Crystal & Symmetry & Case & Method & Surface energy [J/m²] \\
\hline
In2AlP3 & Cc & (13-3) surface & ML-r2SCAN & 0.83 \\
(010)-oriented TiMoSi$_{4}$ surface & Cccm, No. 66 & - & ML-r2SCAN & 1.92 \\
(0001)-oriented NaAsSeO$_{6}$ surface & P$\bar{3}$1c, No. 163 & - & ML-r2SCAN & 0.40 \\
(01$\bar{1}$2)-oriented ordered Mg$_{0.8}$Cd$_{0.2}$Se surface & P3m1, No. 156 & - & ML-r2SCAN & 0.46 \\
(20$\bar{1}$)-oriented Tl$_{3}$La$_{2}$ScSe$_{6}$ surface & C2/m, No. 12 & - & ML-r2SCAN & 0.28 \\
(111)-oriented Bi$_{3}$S$_{2}$Br surface & Cmmm, No. 65 & - & ML-r2SCAN+rVV10 & 0.23 \\
(01$\bar{1}$5)-oriented Sr$_{3}$Y$_{4}$O$_{9}$ surface & R3, No. 146 & - & ML-r2SCAN & 1.20 \\
(11$\bar{2}$0)-oriented La$_{2}$(SeO$_{4}$)$_{3}$ surface & R$\bar{3}$c, No. 167 & - & ML-r2SCAN & 0.39 \\
(110)-oriented Nb$_{6}$BiGe surface & Fmmm, No. 69 & - & ML-r2SCAN & 1.63 \\
AgTi$_{3}$N & Pm$\bar{3}$m & (1 1 0) facet & ML-r2SCAN & 2.46 \\
(110)-oriented S$_{2}$AgSb surface & Fm$\bar{3}$m, No. 225 & - & ML-r2SCAN+rVV10 & 0.40 \\
(010)-oriented V$_{2}$B$_{2}$O$_{5}$ surface & P2$_{1}$/c, No. 14 & - & ML-r2SCAN+U+rVV10 & 1.11 \\